Properties predicted by machine learning.

ML-r2SCAN with hybrid band edges run on GaN with a Si₀.₇Sc₀.₃O₁.₈₅ overlayer (remark: a learned potential made the glass; this method failed a lab check) finished: electron barrier height = 3.51 eV